Properties predicted by machine learning for real and hypothetical materials (not calculations):

K<sub>8</sub>Ga<sub>8</sub>AsP<sub>7</sub>O<sub>32</sub>F<sub>8</sub>(001) surface (P1) (from the bulk band edges) was studied in ML-DFT (r2SCAN), where its ionization energy equals 6.77 eV.

Within ML-r²SCAN+rVV10, BaPtS<sub>3</sub> (P6<sub>3</sub>/mmc) is found to have a predicted band gap of 0.84 eV.